Estimated by a model fitted to DFT

When Hfᵢ migration in Si (q = +4) is calculated with estimated HSE06, the migration barrier is 1.75 eV.